formula; symmetry; system; theory; result
orthorhombic acetic acid (C₂H₄O₂); -; (010) surface plane; ML-r2SCAN+rVV10; specific surface energy 0.16 J m-2
Y₁₈Co₂CuS₁₅; P3; -; ML-r2SCAN+rVV10; B0 87 GPa
Sc₃Si₅ contact on Ge(100); -; -; ML-r2SCAN meta-GGA; energy per unit interface area 0.41 J m-2
Rb₂In₂Sb₃; P2₁/c; -; ML-HSE06 hybrid DFT; electronic part of the relative permittivity (εel) 9.3